Task: estimate the ML-DFT-r2SCAN result for NbNaN2 (P42212, tetragonal).
Answer: hole effective mass m_p* 1.23 m_e